crystal  symmetry  system  theory  remark  result
Cs<sub>2</sub>Rb<sub>3</sub>Bi<sub>2</sub>Au<sub>3</sub>F<sub>20</sub>  P-1  -  ML-r2SCAN  without LO-TO splitting  highest zone-center phonon frequency 571 cm⁻¹
Be2GeSnP4  I-4  neutral Be vacancy, Be-rich  ML-r2SCAN  -  formation energy 3.47 eV
Zr5TiTc2Ir  Fm-3m  (111) surface  ML-r2SCAN  -  adsorption energy of H2O by r2SCAN -1.05 eV
BaSr<sub>2</sub>MgSi<sub>2</sub>O<sub>8</sub>  P-3m1  Gd<sub>Sr</sub> defect, in the growth that favours it most  ML-r²SCAN with HSE06 band edges  further charges may be stable  formation energy with Fermi level in mid gap -0.59 eV
Ca<sub>3</sub>Au in contact with SiGe(001)  -  -  ML-r2SCAN  -  interface energy -0.49 J/m²
CuTiRuO<sub>6</sub>  P4<sub>2</sub>nm  (110) slab  ML-PBEsol  -  surface energy 0.70 J/m²
Rh2Si on c-BN(110)  -  -  ML-r2SCAN  -  interface energy 3.85 J/m²
ZnO(11-20) covered by Co<sub>2</sub>FeAl(100)  -  -  ML-r²SCAN+rVV10  this method failed a lab check  work of separation 2.46 J/m²
K<sub>2</sub>Ni<sub>3</sub>Te<sub>4</sub>  Fddd  -  ML-r2SCAN  -  static dielectric constant 14.0
VMoRhPt  Pmmm  (010) slab  ML-r²SCAN+rVV10  -  work function 4.66 eV
Ca<sub>2</sub>SiO<sub>4</sub> (C2S)  I4/mmm  H<sub>i</sub> defect  an ML model of the study of a defect (r²SCAN, against HSE06's band edges)  further charges may be stable  defect's formation energy in mid-gap, under the growth that favours it 2.15 eV
In<sub>7</sub>GaP<sub>8</sub>  F-43m  C<sub>i</sub> defect  an ML model of the study of a defect (r²SCAN+rVV10, against HSE06's band edges)  further charges may be stable  defect's formation energy in mid-gap, under the growth that favours it 4.45 eV